A fitted model's guesses

* magnesium scandium sulfide in Cmcm, Mg-on-S antisite defect, Δμ at the growth limit of lowest defect ΔH_f: ML-r²SCAN with HSE06 band edges (remark: further charges may be stable) formation energy for E_F in the middle of the band gap 0.76 eV